A fitted model's guesses (not calculations).

Na2B3H9 in Fm-3m
functional: ML-r²SCAN and r²SCAN+rVV10
low-frequency dielectric constant: 5.19

O7W4 in R-3
functional: ML-r²SCANh
low-frequency dielectric constant: 14.8

Fe9H9NO38Si13 in P1
functional: ML-r²SCAN+U+rVV10 and HSE06
low-frequency dielectric constant: 5.28

AgBiS3Sr in P21/m
functional: ML-r²SCAN and r²SCAN+rVV10
low-frequency dielectric constant: 37.0

Lu2Te3 in Fddd
functional: ML-r²SCAN and HSE06
low-frequency dielectric constant: 15.7

NbO10V3 in P4/n
functional: ML-r²SCAN+rVV10
low-frequency dielectric constant: 47.5

Cl2SZn in C2
functional: ML-r²SCAN and r²SCAN+rVV10
low-frequency dielectric constant: 5.42

Ba2F2GeHgTe2 in P1
functional: ML-r2SCAN meta-GGA
low-frequency dielectric constant: 20.5

Al4As4SeZn in R3m
functional: ML-r2SCAN meta-GGA
low-frequency dielectric constant: 10.4

aluminum carbide in R-3c
functional: ML-r2SCAN meta-GGA
low-frequency dielectric constant: 18.0

Li4Mg2Se2Si in P-3m1
functional: ML-r²SCAN and r²SCAN+rVV10
low-frequency dielectric constant: 13.5

Ba2MgO6Se in Fm-3m
functional: ML-r2SCAN meta-GGA
low-frequency dielectric constant: 14.6

NiCoV4O12 in P1
functional: ML-r²SCAN+U and PBEsol+U
low-frequency dielectric constant: 10.2

calcium thiogallate in Cccm
functional: ML-r²SCAN and r²SCAN+rVV10
low-frequency dielectric constant: 10.3

manganese oxyhydroxide in Cc
functional: ML-r²SCAN+U+rVV10 and HSE06
low-frequency dielectric constant: 9.8

Ge2In2O13Se2 in P21/m
functional: ML-r2SCAN meta-GGA
low-frequency dielectric constant: 10.7

barium cadmium niobate in P-1
functional: ML-r²SCANh
low-frequency dielectric constant: 45.0

K3Ru(OH)S3·H2O in P-1
functional: ML-r2SCAN meta-GGA
low-frequency dielectric constant: 7.8

Mg2N35TcZr22 in P-1
functional: ML-r2SCAN meta-GGA
low-frequency dielectric constant: 40.2

lithium hexafluoroaluminate in Pna21
functional: ML-r²SCAN and HSE06
low-frequency dielectric constant: 7.2

CrYS3 in Pnma
functional: ML-r²SCAN+rVV10 and PBEsol+U
low-frequency dielectric constant: 20.3

Be2K4Si3Sr3Te13 in Cc
functional: ML-r²SCAN and r²SCAN+rVV10
low-frequency dielectric constant: 10.5

CaCuF5GeTi in P1
functional: ML-r2SCAN meta-GGA
low-frequency dielectric constant: 15.0

ordered W0.5Mo0.5S4 in P1
functional: ML-r2SCAN meta-GGA
low-frequency dielectric constant: 7.3

F6O4SrZr3 in Fm-3m
functional: ML-r2SCAN meta-GGA
low-frequency dielectric constant: 16.4

K3Na2AlGe2S8 in P1
functional: ML-r²SCAN and r²SCAN+rVV10
low-frequency dielectric constant: 7.9

C30H14F10 in P-1
functional: ML-r²SCAN and r²SCAN+rVV10
low-frequency dielectric constant: 3.67

BBaO4Sc in Pnma
functional: ML-r2SCAN meta-GGA
low-frequency dielectric constant: 14.5

CrErO6Te in P-31c
functional: ML-r²SCAN+U and HSE06
low-frequency dielectric constant: 11.9

MoN4Zn3 in I-42m
functional: ML-r2SCAN meta-GGA
low-frequency dielectric constant: 14.0

Al2Bi2O7Zn in Pba2
functional: ML-r2SCAN meta-GGA
low-frequency dielectric constant: 17.2

CdCs3H5 in I4/mcm
functional: ML-r2SCAN meta-GGA
low-frequency dielectric constant: 9.1